Estimates for ideal, clean interfaces

ML-predicted r2SCAN+rVV10 predicts that Tl(0001) on TiAl-ended Ti3AlC(001) (antiperovskite structure) (remark: this method has passed no lab check, and failed one on pairs that react) has a work of separation of 1.62 J/m².
ML-predicted r2SCAN+rVV10 predicts that TiAl(101) on antifluorite-type Li2O(110) (remark: this method failed a lab check: a work of adhesion's change between two substrates) has a work of separation of 1.39 J/m².